Estimates for ideal, clean interfaces

Compound; Functional; Remark; Result
I41/amd HfSiO4(101) covered by Pm-3m HoTl(110); ML-r²SCAN+rVV10; this method failed a lab check: work of separation; separation work 2.1 J m-2
V(110) deposited on ZrN(110) (rock salt type); ML-r²SCAN+rVV10; this method has passed no lab check, and failed one on pairs that react; ideal work of separation (W_sep) 4.2 J m-2
P-3m1 La2O2S(01-11) covered by Pm-3m SrTl(110); ML-r²SCAN+rVV10; this method failed a lab check: work of separation; separation work 0.8 J m-2
F-43m ScPtSb(110) covered by C2/m Sc2Si2O7(010); ML-r²SCAN+rVV10; -; separation work 1.3 J m-2
C2/c GdNbO4(110) covered by I4/mmm Sr4As2O(001); ML-r²SCAN+rVV10; -; separation work 1.4 J m-2
Ru(0001) deposited on SiC(10−10) (4H structure); ML-r²SCAN+rVV10; this method failed its lab check; ideal work of separation (W_sep) 3.6 J m-2
Pnnm CaCl2(100) covered by P21/c Co2Al9(001); ML-r²SCAN+rVV10; this method failed a lab check: work of separation; separation work 0.4 J m-2
Cmcm Sr2Ta2O7(010) covered by Fm-3m Fe3Al(100); ML-r²SCAN+rVV10; this method failed a lab check: work of separation; separation work 1.4 J m-2